Predictions of a model fitted to DFT for known or invented materials (not first-principles results)

Q: What does ML-r2SCAN+rVV10 and r2SCAN give for ZnGaAlS3Se (P1)?
A: The hole polaron binding energy is 56 meV.